# Values estimated by a neural network (not calculations)

When Sr0.5Pb0.5Zr0.25Ti0.75O3/LaInO3, strained to NdScO3 (001) is calculated with an ML model of a dielectric-dependent hybrid with spin–orbit coupling (remark: this method failed a lab check), the conduction band offset ΔEc (positive if lower in Sr0.5Pb0.5Zr0.25Ti0.75O3) is 1.54 eV.

When Ba0.5Ca0.5Zr0.75Hf0.25O3/KNbO3, strained to BiSc0.25In0.75O3 (001) is calculated with an ML model of a dielectric-dependent hybrid with spin–orbit coupling (remark: this method failed a lab check), the conduction band offset ΔEc (positive if lower in Ba0.5Ca0.5Zr0.75Hf0.25O3) is -2.37 eV.

When Ba0.5Pb0.5Zr0.25Ti0.75O3/NaSbO3, strained to SrTiO3 (001) is calculated with an ML model of a dielectric-dependent hybrid with spin–orbit coupling (remark: this method failed a lab check), the conduction band offset ΔEc (positive if lower in Ba0.5Pb0.5Zr0.25Ti0.75O3) is -0.96 eV.

When KNbO3/PbTiO3, strained to YGa0.75Lu0.25O3 (001) is calculated with an ML model of a dielectric-dependent hybrid with spin–orbit coupling (remark: this method failed a lab check), the conduction band offset ΔEc (positive if lower in KNbO3) is 0.58 eV.

We ran an ML model of a dielectric-dependent hybrid with spin–orbit coupling on β-AlGaO3/β-Ga2O3, strained to β-In0.5Ga1.5O3 (001) (remark: this method failed a lab check) and found that its conduction band offset ΔEc (positive if lower in β-AlGaO3) is -0.85 eV.

When SrxCa1−xZrO3 (x = 0.5)/KNbO3, strained to LaInO3 (001) is calculated with an ML model of a dielectric-dependent hybrid with spin–orbit coupling (remark: this method failed a lab check), the conduction band offset ΔEc (positive if lower in Sr0.5Ca0.5ZrO3) is -2.56 eV.

When PbHfxSn1−xO3 (x = 0.25)/CaSnO3, strained to BaSn0.5Ge0.5O3 (001) is calculated with an ML model of a dielectric-dependent hybrid with spin–orbit coupling (remark: this method failed a lab check), the conduction band offset ΔEc (positive if lower in PbHf0.25Sn0.75O3) is 0.07 eV.

We ran an ML model of a dielectric-dependent hybrid with spin–orbit coupling on β-(AlxGa1−x)2O3 (x = 0.375)/β-(AlxGa1−x)2O3 (x = 0.75), strained to β-In0.25Ga1.75O3 (010) (remark: this method failed a lab check) and found that its conduction band offset ΔEc (positive if lower in β-Al0.75Ga1.25O3) is 0.66 eV.

We ran an ML model of a dielectric-dependent hybrid with spin–orbit coupling on β-Al0.75Ga1.25O3/β-Al1.5Ga0.5O3 on β-Al0.25Ga1.75O3(001) (remark: this method failed a lab check) and found that its conduction band offset ΔEc (positive if lower in β-Al0.75Ga1.25O3) is 0.65 eV.

When β-(InxGa1−x)2O3 (x = 0.25)/β-Al0.25In0.25Ga1.5O3, strained to β-AlIn0.5Ga0.5O3 (001) is calculated with an ML model of a dielectric-dependent hybrid with spin–orbit coupling (remark: this method failed a lab check), the conduction band offset ΔEc (positive if lower in β-In0.5Ga1.5O3) is 0.31 eV.

We ran an ML model of a dielectric-dependent hybrid with spin–orbit coupling on LaAlxY1−xO3 (x = 0.25)/LaInO3, strained to LaInO3 (001) (remark: this method failed a lab check) and found that its conduction band offset ΔEc (positive if lower in LaAl0.25Y0.75O3) is -1.70 eV.

When KTaxNb1−xO3 (x = 0.5)/NaSbO3, strained to Ba0.5Sr0.5HfO3 (001) is calculated with an ML model of a dielectric-dependent hybrid with spin–orbit coupling (remark: this method failed a lab check), the conduction band offset ΔEc (positive if lower in KTa0.5Nb0.5O3) is -1.15 eV.

We ran an ML model of a dielectric-dependent hybrid with spin–orbit coupling on BaSnO3/LaLuO3, strained to La0.5Bi0.5In0.5Y0.5O3 (001) (remark: this method failed a lab check) and found that its conduction band offset ΔEc (positive if lower in BaSnO3) is 3.95 eV.

We ran an ML model of a dielectric-dependent hybrid with spin–orbit coupling on KxAg1−xNbO3 (x = 0.5)/YScxLu1−xO3 (x = 0.5), strained to SrSnO3 (001) (remark: this method failed a lab check) and found that its conduction band offset ΔEc (positive if lower in K0.5Ag0.5NbO3) is 3.76 eV.

When KTaxSb1−xO3 (x = 0.5)/Ba0.5Pb0.5Zr0.75Ti0.25O3, strained to NdGaO3 (001) is calculated with an ML model of a dielectric-dependent hybrid with spin–orbit coupling (remark: this method failed a lab check), the conduction band offset ΔEc (positive if lower in KTa0.5Sb0.5O3) is -0.66 eV.

We ran an ML model of a dielectric-dependent hybrid with spin–orbit coupling on β-Al0.75Ga1.25O3/β-In0.25Ga1.75O3 on β-Al0.5Ga1.5O3(010) (remark: this method failed a lab check) and found that its conduction band offset ΔEc (positive if lower in β-Al0.75Ga1.25O3) is -1.07 eV.

We ran an ML model of a dielectric-dependent hybrid with spin–orbit coupling on β-Al0.75In0.5Ga0.75O3/β-Al1.5Ga0.5O3 on β-Ga2O3(010) (remark: this method failed a lab check) and found that its conduction band offset ΔEc (positive if lower in β-Al0.75In0.5Ga0.75O3) is 1.52 eV.

We ran an ML model of a dielectric-dependent hybrid with spin–orbit coupling on β-(InxGa1−x)2O3 (x = 0.25)/β-Al1.5In0.25Ga0.25O3, strained to β-Al0.25Ga1.75O3 (010) (remark: this method failed a lab check) and found that its conduction band offset ΔEc (positive if lower in β-In0.5Ga1.5O3) is 1.51 eV.

When KNbO3/KTaxNb1−xO3 (x = 0.75), strained to SrSnO3 (001) is calculated with an ML model of a dielectric-dependent hybrid with spin–orbit coupling (remark: this method failed a lab check), the conduction band offset ΔEc (positive if lower in KNbO3) is 0.42 eV.

We ran an ML model of a dielectric-dependent hybrid with spin–orbit coupling on β-AlxIn1−xGaO3 (x = 0.5)/β-(AlxGa1−x)2O3 (x = 0.375), strained to β-Al1.5In0.25Ga0.25O3 (−201) (remark: this method failed a lab check) and found that its conduction band offset ΔEc (positive if lower in β-Al0.5In0.5GaO3) is 0.57 eV.

We ran an ML model of a dielectric-dependent hybrid with spin–orbit coupling on β-(AlxGa1−x)2O3 (x = 0.625)/β-Ga2O3, strained to β-Al1.5Ga0.5O3 (010) (remark: this method failed a lab check) and found that its conduction band offset ΔEc (positive if lower in β-Al1.25Ga0.75O3) is -1.42 eV.

When PbHfO3/BiGaxIn1−xO3 (x = 0.5), strained to BaSnO3 (001) is calculated with an ML model of a dielectric-dependent hybrid with spin–orbit coupling (remark: this method failed a lab check), the conduction band offset ΔEc (positive if lower in PbHfO3) is -0.16 eV.

When β-Al0.25In0.25Ga1.5O3/β-(AlxGa1−x)2O3 (x = 0.75), strained to β-Ga2O3 (001) is calculated with an ML model of a dielectric-dependent hybrid with spin–orbit coupling (remark: this method failed a lab check), the conduction band offset ΔEc (positive if lower in β-Al0.25In0.25Ga1.5O3) is 1.25 eV.

When β-Ga2O3/β-(AlxGa1−x)2O3 (x = 0.75), strained to β-Ga2O3 (010) is calculated with an ML model of a dielectric-dependent hybrid with spin–orbit coupling (remark: this method failed a lab check), the conduction band offset ΔEc (positive if lower in β-Ga2O3) is 1.46 eV.